Predictions of a model fitted to DFT (not calculations):

potassium ruthenium silicide KRu2Si in Pmma, (001) surface plane
functional: ML-r2SCAN
workfunction: 2.1 eV

thorium telluride ThTe2 in P-62m, (10-10) surface plane
functional: ML-r2SCAN
workfunction: 4.6 eV

tantalum vanadium nitride TaV4N5 in P-6m2, (0001) surface plane
functional: ML-r2SCAN
workfunction: 5.6 eV

calcium nickel gallium silicide Ca3NiGa3Si2 in P-62m, (10-11) surface plane
functional: ML-r2SCAN
workfunction: 3.2 eV